Y2ScCrS6 (No. 14)
functional: ML-HSE
estimated energy band gap: 2.16 eV

KNbO2Cl2 (P21/m)
functional: ML-HSE
estimated energy band gap: 4.05 eV

Cs2LiPO4 (No. 70)
functional: ML-HSE
estimated energy band gap: 6.28 eV

Rb8Hg4AlVSi2Te16 (No. 111)
functional: ML-HSE
estimated energy band gap: 1.15 eV